Neural-network predictions for materials that may not exist.

ML-r²SCAN+rVV10 run on TiGe3O8 in C2 finished: shear modulus = 21.5 GPa